Rough figures, taken from calculations and perturbed at random.

The entry for a pair made of substitutional sulfur on the arsenic site and substitutional boron on the gallium site (S<sub>As</sub>–B<sub>Ga</sub>) in gallium arsenide (GaAs) records the approximate HSE06 binding energy of the complex (> 0 is attractive) for neutral pair from neutral constituents as about 0.0 eV.
With exchange and correlation described by approximate HSE06, the binding energy of the complex (> 0 is attractive) for neutral pair from neutral constituents for a pair made of substitutional lanthanum on the zirconium site and substitutional lanthanum on the zirconium site (La<sub>Zr</sub>–La<sub>Zr</sub>) in zirconium silicate (ZrSiO<sub>4</sub>) (I4<sub>1</sub>/amd) is about -0.2 eV.
In this work, the binding energy of the complex (> 0 is attractive) for neutral pair from neutral constituents for a pair made of substitutional indium on the gallium site and substitutional boron on the gallium site (In<sub>Ga</sub>–B<sub>Ga</sub>) in gallium arsenide (GaAs) at the approximate HSE06 level is -0.3 eV.
The entry for a pair made of a hydrogen interstitial defect and substitutional rhenium on the molybdenum site (H<sub>i</sub>–Re<sub>Mo</sub>) in 2H-molybdenum disulfide (remark: the donor level of Re_Mo is probably too deep) records the approximate HSE06 binding energy of the complex (> 0 is attractive) for neutral pair from neutral constituents as about 0.7 eV.
If approximate HSE06 is used for a pair made of substitutional lanthanum on the hafnium site and substitutional aluminum on the silicon site (La<sub>Hf</sub>–Al<sub>Si</sub>) in hafnon (hafnium silicate) (remark: Al_Si–La_Hf can rearrange into a lower defect), the resulting binding energy of the complex (> 0 is attractive) for neutral pair from neutral constituents is -0.23 eV.
When a pair made of substitutional zinc on the aluminum site and substitutional fluorine on the oxygen site (Zn<sub>Al</sub>–F<sub>O</sub>) in α-alumina (R-3c) is treated with approximate HSE06, the binding energy of the complex (> 0 is attractive) for neutral pair from neutral constituents is about 7.59 eV.
Result for Ga on Al's site next to Zr on Al's site in wurtzite AlN (P63mc), approximate HSE06 level, binding energy of the complex (> 0 is attractive) for neutral pair from neutral constituents: about 0.39 eV.
Result for a pair made of substitutional titanium on the silicon site and substitutional magnesium on the silicon site (Ti<sub>Si</sub>–Mg<sub>Si</sub>) in beta-silicon nitride, approximate HSE06 level, binding energy of the complex (> 0 is attractive) for neutral pair from neutral constituents: about 0.6 eV.
We report the approximate HSE06 binding energy of the complex (> 0 is attractive) for neutral pair from neutral constituents for a pair made of a vacancy on the molybdenum sublattice and substitutional fluorine on the sulfur site (V<sub>Mo</sub>–F<sub>S</sub>) in 2H-molybdenum disulfide as 2.38 eV.
Property: binding energy of the complex (> 0 is attractive) for neutral pair from neutral constituents; system: a pair made of substitutional fluorine on the nitrogen site and substitutional fluorine on the nitrogen site (F<sub>N</sub>–F<sub>N</sub>) in gallium nitride (GaN); approximate HSE06 value: 0.7 eV.
We report the approximate HSE06 binding energy of the complex (> 0 is attractive) for neutral pair from neutral constituents for a pair made of substitutional zirconium on the silicon site and substitutional arsenic on the silicon site (Zr<sub>Si</sub>–As<sub>Si</sub>) in low quartz (silica) as 0.9 eV.
Q: What is the approximate HSE06 binding energy of the complex (> 0 is attractive) for neutral pair from neutral constituents for Ga on Al's site next to Hf on Al's site in wurtzite AlN (P63mc)? A: about -0.09 eV.
[approximate HSE06] The binding energy of the complex (> 0 is attractive) for neutral pair from neutral constituents for In on Ge's site next to S on Ge's site in diamond-cubic Ge (Fd-3m) is 1.0 eV.
Within approximate HSE06, the binding energy of the complex (> 0 is attractive) for neutral pair from neutral constituents for the indium–vacancy pair (V<sub>Ge</sub>–In<sub>Ge</sub>) in germanium (Ge) comes to about 2.1 eV.
With exchange and correlation described by approximate HSE06, the binding energy of the complex (> 0 is attractive) for neutral pair from neutral constituents for a pair made of substitutional gallium on the indium site and substitutional gallium on the indium site (Ga<sub>In</sub>–Ga<sub>In</sub>) in bixbyite indium oxide is -0.41 eV.
Density functional theory with approximate HSE06 puts the binding energy of the complex (> 0 is attractive) for neutral pair from neutral constituents for the tin–vacancy pair (V<sub>C</sub>–Sn<sub>C</sub>) in carbon (C) (Fd-3m) at about 9.49 eV.
With approximate HSE06, the binding energy of the complex (> 0 is attractive) for neutral pair from neutral constituents for a pair made of substitutional beryllium on the gallium site and substitutional beryllium on the gallium site (Be<sub>Ga</sub>–Be<sub>Ga</sub>) in gallium arsenide (GaAs) is about -0.3 eV.
Result for a pair made of a hydrogen interstitial defect and substitutional germanium on the indium site (H<sub>i</sub>–Ge<sub>In</sub>) in bixbyite indium oxide, approximate HSE06 level, binding energy of the complex (> 0 is attractive) for neutral pair from neutral constituents: -0.4 eV.
